Estimated by a model fitted to DFT

Q: What does surrogate HSE06 give for one Sb atom in place of a host Si atom directly beside one Fe atom in place of a host Si atom in α-quartz SiO2 (remark: shallow levels aren't counted)?
A: The charge transition level (+1/0) below the conduction band minimum is 6.5 eV.